A fitted model's guesses.

ML-r2SCAN gives CuNiYSi$_{2}$ (space group I$\bar{4}$m2, No. 119) a bare plasma frequency ω$_{pl}$ of 5.49 eV.